Formula; Theory; Remark; Static dielectric constant
melt-quenched amorphous hafnium niobium zirconium oxide (Nb/(Hf+Nb+Zr) = 0.32, Zr/(Hf+Nb+Zr) = 0.29); ML-r2SCAN; a learned potential made the glass; 21
amorphous H27Nb50Al11O12 at 2.384 g/cm³; ML-r2SCAN; a learned potential made the glass; 16
melt-quenched amorphous silicon boron aluminum oxide (B/(Si+B+Al) = 0.32, Al/(Si+B+Al) = 0.09); ML-r2SCAN; a learned potential made the glass; 3.8
melt-quenched amorphous SiC2.143N0.429 (density 2.051 g/cm³); ML-r2SCAN; a learned potential made the glass; 12
melt-quenched amorphous Te-Ge-Si-As (22 at.% Ge, 15 at.% Si and 11 at.% As, balance Te); ML-r2SCAN; a learned potential made the glass; 18
melt-quenched amorphous AlSrZrON (18.7 at.% Al, 13.7 at.% Sr, 9.1 at.% Zr, 55.6 at.% O and 2.9 at.% N); ML-r2SCAN; a learned potential made the glass; 13
melt-quenched amorphous Se-Mg-As (10 at.% Mg and 5 at.% As, balance Se); ML-r2SCAN; a learned potential made the glass; 9
melt-quenched amorphous aluminum titanium oxide (Al0.81Ti0.19O1.595); ML-r2SCAN; a learned potential made the glass; 11